Estimates for ideal, clean interfaces

- Co(100) [Fm3̄m]/ZrRh₃(100) [Pm3̄m] junction: ML-estimated r²SCAN+rVV10 work of separation per unit area 4.29 J/m2
- MgS(100) [Fm3̄m]/BaSrTi₂O₆(110) [I4mm] [perovskite (100)] junction: ML-estimated r²SCAN+rVV10 work of separation per unit area 0.57 J/m2
- Fd-3m Bi2Ir2O7(111) on I4/mmm TiAl3(101): ML-estimated r²SCAN+rVV10 work of separation per unit area 3.67 J/m2
- FeSn(202̄1) [P6/mmm]/Li(110) [Im3̄m] junction: ML-estimated r²SCAN+rVV10 work of separation per unit area 1.71 J/m2
- Cu(111) deposited on orthorhombic perovskite-structured SrSnO₃(001): ML-estimated r²SCAN+rVV10 (remark: this method failed a lab check: a work of adhesion's change between two substrates) interface separation energy 1.59 J/m2
- InTe(111) [Fm3̄m]/YB₂(101̄0) [P6/mmm] junction: ML-estimated r²SCAN+rVV10 work of separation per unit area 2.1 J/m2
- W₅Si₃(110) [I4/mcm]/Nb(110) [Im3̄m] junction: ML-estimated r²SCAN+rVV10 work of separation per unit area 4.73 J/m2
- Nb(100) [Im3̄m]/Cu₁₅Si₄(110) [I4̄3d] junction: ML-estimated r²SCAN+rVV10 work of separation per unit area 3.94 J/m2
- MgCu₂(100) [Fd3̄m]/Au(111) [Fm3̄m] junction: ML-estimated r²SCAN+rVV10 work of separation per unit area 2.77 J/m2
- NbRh₃(111) [Pm3̄m]/ZrAl₃(001) [I4/mmm] junction: ML-estimated r²SCAN+rVV10 work of separation per unit area 4.64 J/m2
- P63/mcm Sc5Ge3(10-10) on P63/mmc Zr(10-11): ML-estimated r²SCAN+rVV10 work of separation per unit area 3.01 J/m2
- Fm-3m Rh(111) on Pm-3m TaIr3(100): ML-estimated r²SCAN+rVV10 work of separation per unit area 6 J/m2